The numbers that follow are not calculations or measurements: all are machine-learned estimates of what the specified method would give. Some random noise has been added.

Result for the nearest-neighbour configuration of C at a site normally held by La and a single N atom replacing O in La2O3 (P-3m1), ML-predicted HSE06 level, binding energy (separated minus paired, all defects neutral): 4.31 eV.
When the nearest-neighbour pair of the O vacancy and an interstitial Li atom in TiO2 (P42/mnm) is treated with ML-predicted HSE06, the pair dissociation energy (energy needed to split the neutral pair into isolated neutral defects) is 0.2 eV.
According to ML-predicted HSE06, the neutral-state binding energy for the 1NN complex of Ag on the Al sublattice with a single Ca atom replacing Al in α-Al2O3 equals 0.0 eV.
The value we adopt for the ML-predicted HSE06 neutral binding energy (referenced to the two isolated neutral defects, positive if pairing is favoured) of the nearest-neighbour pair of an interstitial Li atom and one F atom in an interstitial position in polar orthorhombic HfO2 is 4.26 eV.
For a pair of adjacent defects in C comprising the La_C substitutional defect and a single Ru atom replacing C, the defect binding energy (pair and separate parts all uncharged, positive means bound) expected from ML-predicted HSE06 is -0.08 eV.
If you need the association energy (energy released on pairing, with all species neutral) for the nearest-neighbour configuration of one Ga atom in place of a host Te atom and Bi occupying one Mo site in monolayer MoTe2, ML-predicted HSE06 gives 1.1 eV.
Note on one Si atom in place of a host Al atom in the first coordination shell of substitutional P on the O site in α-Al2O3 (remark: all defects neutral): binding energy with ML-predicted HSE06 is 5.5 eV.
ML-predicted HSE06 predicts the pair binding energy (neutral charge states, negative if unbound) for the 1NN complex of one Sc atom in an interstitial position with an interstitial Mo atom in α-Al2O3 to be 1.3 eV.
Within the ML-predicted HSE06 approximation, the binding energy (cost of moving the two defects far apart, all species neutral) for the nearest-neighbour configuration of one Ru atom in place of a host Mo atom and Cd occupying one Mo site in monolayer MoSe2 takes the value about 1.0 eV.
